Estimates for ideal, clean interfaces

[surrogate r2SCAN+rVV10] Ca(001) in contact with YF3(010) (remark: this method failed a lab check: a work of adhesion's change between two substrates): W_sep = 0.73 J/m2